We used a machine-learned model to estimate what the named method would give for every value below; these are not calculations or measurements. Some random noise has been added.

Entry for the O interstitial next to P at a site normally held by O in rutile TiO2 (remark: all defects neutral): ML-HSE06 pairwise binding energy = 3.9 eV.
The value we adopt for the ML-HSE06 defect-pair binding energy of one Ti atom in an interstitial position and Te substituting for O on neighbouring sites in HfZrO4 (remark: all defects neutral) is 0.9 eV.
The ML-HSE06 data give the defect-pair binding energy (all species neutral, positive for attraction) for Ba at a site normally held by N in the first coordination shell of B occupying one Si site in Si2N2O (Cmc21) as 3.5 eV.
Method: ML-HSE06; property: defect binding energy (pair and separate parts all uncharged, positive means bound); structure: the 1NN complex of N on the O sublattice with a single Fe interstitial in HfZrO4 (Pc); value: 3.76 eV.
According to ML-HSE06, the binding energy for an extra Ta atom between lattice sites directly beside a single Ba atom replacing Al in α-Al2O3 (remark: all defects neutral) equals 6.81 eV.
ML-HSE06 predicts the binding energy (cost of moving the two defects far apart, all species neutral) for a complex of Si occupying one Mo site and a single Ti adatom at nearest-neighbour separation in monolayer MoS2 to be 3.49 eV.
The ML-HSE06 prediction for the neutral-state binding energy of a pair of adjacent defects in rock-salt MgO comprising the Sn_Mg substitutional defect and the C_O substitutional defect is 6.77 eV.
For an interstitial Ti atom immediately neighbouring an empty La lattice site in rhombohedral LaAlO3, the defect binding energy (pair and separate parts all uncharged, positive means bound) expected from ML-HSE06 is 10.3 eV.
What does ML-HSE06 give for the defect-defect binding energy of an extra Co atom between lattice sites as a nearest neighbour of Ag occupying one Sc site in Sc2O3 (Ia-3) (remark: all defects neutral)? 5.7 eV.
The short answer is that the ML-HSE06 defect binding energy (pair and separate parts all uncharged, positive means bound) for a defect pair in zinc-blende CdTe with the S interstitial next to Pt substituting for Cd is 1.33 eV.
Question: For the first-neighbour pair formed by one B atom adsorbed on the sheet and an added Li atom on top of the layer in monolayer MoS2, what is the neutral-pair binding energy in ML-HSE06? Answer: about 1.6 eV.
